Ir3 Rh5 [P4/mmm], point defect V_Rh^{0}, Rh-rich by ML-DFT-r2SCAN -> formation energy 1.77 eV
MoSi2/GaAs (001) Schottky junction by ML-DFT-r2SCAN -> interface energy 2.02 J/m²
PbF2 (110)–CuPd (110) interface by ML-r2SCAN+rVV10 with HSE06 band edges -> electron barrier 2.74 eV
BeCu on AlN(000-1) by ML-r2SCAN with HSE06 band edges (remark: this method failed a lab check) -> electron barrier 2.58 eV
Rh2 Si1 V1 [Cmcm] by ML-DFT-r2SCAN -> plasma frequency 2.60 eV
amorphous SiO2/HfO2 with a mixed-oxide dipole layer (50% Ca, 50% Cs) by ML-DFT-r2SCAN (remark: a learned potential made the glass; this method failed a lab check; the HfO2 is largely crystalline) -> threshold shift -1.590 V
Be2 N2 Nb5 Si3 [P6_3/mcm] by ML-DFT-r2SCAN -> phonon-limited resistivity at 300 K 52 μΩ cm
ZrSiTe–GaTe monolayer interface by ML-r2SCAN+rVV10 with HSE06 band edges (remark: this method failed a lab check) -> electron barrier 1.35 eV
a-Pb0.71Y0.29O1.145 by ML-r2SCAN+rVV10 (remark: a learned potential made the glass) -> formation energy -1.99 eV/atom
bilayer BaCNSCl(Li2O) by ML-r2SCAN+rVV10 (remark: this method failed a lab check) -> work of separation 0.388 J/m²
a-Si0.38Sr0.32Ta0.17Ti0.13O1.765 by ML-DFT-r2SCAN (remark: a learned potential made the glass) -> formation energy -3.12 eV/atom
BaIn2O4 [P21/m], Mg on In's site, in the growth that favours it most by ML-r2SCAN with HSE06 band edges (remark: further charges may be stable) -> formation energy with Fermi level in mid gap 0.50 eV
a-Ta0.54Ba0.18Ti0.18La0.1O2.04 by ML-r2SCAN+rVV10 (remark: a learned potential made the glass) -> density 6.65 g/cm³
a-SiTaAlOxNy (Si:Ta:Al = 42:39:19, O:N = 80:20) by ML-DFT-r2SCAN (remark: a learned potential made the glass) -> predicted gap with tail states 2.78 eV
Cl6 Ir1 Mg1 [C2] by ML-r2SCAN+rVV10 -> predicted band gap 0.00 eV
Fe51Ni29Zr20 metallic glass by ML-DFT-r2SCAN (remark: a learned potential made the glass; the modulus is about 15% above a fully relaxed glass's) -> Young's modulus 119 GPa
Au4 Cr14 In7 O33 W1 [P2_1], at 300 K by ML-r2SCAN+U -> isotopically pure lattice thermal conductivity 8.6 W/(m K)
barytocalcite Ba0.5Ca0.5CO3, point defect H_i, in the growth that favours it most by ML-r2SCAN with HSE06 band edges (remark: further charges may be stable) -> formation energy with Fermi level in mid gap 1.90 eV
Ca1 O3 Ti1 [P-1] by ML-r2SCANh -> static dielectric constant 9.4
Cu3Au(111) on LiF(001) (rock salt structure) by ML-r2SCAN+rVV10 with HSE06 band edges -> electron barrier 6.42 eV
(110) Co9 Mg4 Pd2 surface [P4/nmm] by ML-DFT-r2SCAN -> adsorption energy of H2O by r2SCAN -0.68 eV
Mo5 Se1 Y1 [P4/mmm] by ML-DFT-r2SCAN -> plasma frequency 4.23 eV
InxGa1−xAs (x = 0.6875)/Al0.75Ga0.25As0.375Sb0.625 heterojunction, pseudomorphic on InP(001) by ML-HSE06 + SOC (remark: this method failed a lab check) -> electron barrier from the first layer into the second 1.09 eV
a-Si0.77Al0.21B0.02O1.885 by ML-r2SCAN+rVV10 (remark: a learned potential made the glass) -> formation energy -2.98 eV/atom
Ag1 Bi3 Br4 Na10 O9 [P-3m1] by ML-DFT-r2SCAN -> mean electron effective mass 1.00 m_e
Sr3Ge2O7 [P21/c] by ML-DFT-HSE06 -> predicted band gap 5.25 eV
Cu1 Hf1 Pd1 Pt1 [I-4m2] by ML-DFT-r2SCAN -> plasma frequency 4.98 eV
LaInO3 (001)–K (110) interface by ML-r2SCAN+rVV10 with HSE06 band edges -> electron barrier 0.85 eV
amorphous Sr67Si33 oxide by ML-r2SCAN with HSE06's shift (remark: a learned potential made the glass; this method failed a lab check) -> predicted Tauc gap 5.15 eV
In0.5625Ga0.4375As0.5625P0.4375/AlxGa1−xAs (x = 0.9375) heterojunction, pseudomorphic on GaSb(001) by ML-HSE06 + SOC (remark: this method failed a lab check) -> hole barrier from the first layer into the second 0.21 eV
amorphous Si84Sc9Y7 oxide by ML-DFT-HSE06 (remark: a learned potential made the glass) -> predicted gap with tail states 5.98 eV
C8 Mo15 Y1 [P1] by ML-DFT-r2SCAN -> phonon-limited resistivity at 300 K 84 μΩ cm